ML-DFT-r2SCAN predicts that Al2 Ba1 Zn3 [C2] has a K0 of 56 GPa.

ML-DFT-HSE06 predicts that a fluorine atom occupying an oxygen lattice site in Ca1 O2 [C2/c] (remark: further charges may be stable) has an E(+1/0) - E_VBM of 1.14 eV.

ML-DFT-r2SCAN predicts that BaReO3 [P63/mmc] has an estimated bandgap of 1.32 eV.

ML-DFT-HSE06 predicts that Hf3 N5 Sc1 [Cmcm] has an estimated bandgap of 0.90 eV.

ML-r2SCAN+rVV10 with HSE06 band edges predicts that cubic SiC2N4(111) covered by orthorhombic Bi2TeO5(100) has a ΔEv (Bi2TeO5 relative to SiC2N4) of 0.11 eV.

ML-r2SCAN+rVV10 gives Ge8 Se1 Te7 [R3m] a K0 of 36.5 GPa.

ML-r2SCAN+rVV10 with HSE06 band edges gives rhombohedral potassium lutetium sulfide (0001) covered by orthorhombic ScAlN2(110) [wurtzite (10-10)] a ΔEv (ScAlN2 relative to KLuS2) of -1.68 eV.

ML-r2SCAN+rVV10 predicts that Bi2 Ga1 Y1 [P4/mmm] has a K0 of 61 GPa.

ML-DFT-r2SCAN gives F11 Hf2 Sc1 [Ibam] a K0 of 107 GPa.

ML-r2SCAN+rVV10 gives glassy Al0.59Y0.23Hf0.18O1.079N0.341 (remark: a learned potential made the glass) a modulus of elasticity of 144 GPa.

ML-r2SCAN+rVV10 predicts that the (010) surface of Na2SnS3 [Cmc21] has an E_vac − E_VBM of 5.50 eV.

ML-r2SCAN+rVV10 with HSE06 band edges predicts that monoclinic ditellurium pentoxide (001) covered by monoclinic Bi2Se3O10(100) has a ΔEv (Bi2Se3O10 relative to Te2O5) of 0.02 eV.

ML-DFT-r2SCAN predicts that Ga as a dilute alloying solute in Al [Fd-3m] has an enthalpy of dissolution of the solute from its elemental form of 0.23 eV.

ML-DFT-r2SCAN gives TlAg7Ga8O16 [C2/m] a static dielectric constant κ of 14.1.

ML-DFT-r2SCAN predicts that Cu2 Ir1 Pt1 (2 1 0) [Fm-3m] has an E_vac − EF of 4.98 eV.

ML-DFT-HSE06 predicts that Se3 Sn1 Te1 [P21/m] has an estimated bandgap of 0.12 eV.

an ML model of a dielectric-dependent hybrid+SOC predicts that the sodium antimonate/KTaxNb1−xO3 (x = 0.5) heterojunction, (001) orientation, at the in-plane lattice constant of SrSnO3 (remark: this method failed a lab check) has a ΔEv (NaSbO3 relative to KTa0.5Nb0.5O3) of -0.46 eV.

ML-DFT-r2SCAN gives YIn15 [P-6m2] a plasma frequency ωp of 5.73 eV.

ML-DFT-r2SCAN predicts that HfSc on amorphous ZrO2 with 4.5 O/nm² between them (remark: a learned potential made the glass; this method failed a lab check) has an EWF of 3.50 eV.

ML-r2SCAN+rVV10 gives glassy (SiO2)0.46(GeO2)0.45(HfO2)0.09 (remark: a learned potential made the glass) a density of 3.37 g/cm3.

ML-DFT-r2SCAN gives glassy 43.4ZrO2·42.3HfO2·14.3Al2O3 (remark: a learned potential made the glass) a total dielectric constant (electronic + ionic) of 18.5.

ML-DFT-r2SCAN predicts that glassy Ge16Si25Sb59 (remark: a learned potential made the glass) has a total dielectric constant (electronic + ionic) of 25.4.

ML-DFT-r2SCAN gives C2 Ca3 Y7 (0 0 1) [I4/mmm] a r2SCAN Ead(CO) of -3.23 eV.

ML-DFT-r2SCAN predicts that Au5 Ir1 [P-62m] has a plasma frequency ωp of 5.15 eV.

ML-DFT-HSE06 predicts that an oxygen-site vacancy in As6 O24 Sr1 Zr4 [P6322] (remark: further charges may be stable) has an acceptor ionization energy (0/-1) of 4.85 eV.

ML-r2SCAN, quasi-harmonic to first order gives Al1 As2 Ti1 [Pnnm] a mean linear thermal expansion coefficient at 300 K from r2SCAN of 10.0 ppm/°C.

ML-DFT-r2SCAN predicts that Au1 Cs1 Te1 [R3] has an estimated bandgap of 1.79 eV.

ML-DFT-r2SCAN gives K14Hf7SnGe7O37 [P4/nmm] an estimated bandgap of 3.92 eV.

ML-r2SCAN+rVV10 with HSE06 band edges predicts that Li(110) on LaScO3(010) (orthorhombic perovskite structure) has an n-type barrier height of 1.60 eV.

ML-DFT-r2SCAN predicts that O6 Te2 U1 [Immm] has a hole eff. mass of 9.7 m_e.

ML-r2SCAN+rVV10 with HSE06 band edges gives cubic aluminum phosphide (110) covered by rhombohedral NaRhO2(0001) a ΔEv (NaRhO2 relative to AlP) of 0.88 eV.

ML-DFT-r2SCAN gives Al2 Ta4 Ti3 (0001) [P-3m1] an E_vac − EF of 3.95 eV.